Formula	Space group	System	Method	Result
IrTe2/HfS2 monolayer	-	-	ML-r2SCAN+rVV10	unrelaxed separation energy per unit area 0.26 J/m²
orthorhombic Sr4N2S	No. 63	300 K	ML-r2SCAN meta-GGA	lattice thermal conductivity κ_pure of isotopically pure material 2.04 W/(m K)
monoclinic niobium dioxide	No. 12	(111) surface plane	ML-r2SCAN meta-GGA	electron work function 3.71 eV
tetragonal RaGa2Se4	No. 97	-	ML-HSE06 hybrid DFT	optical permittivity ε_opt 5.24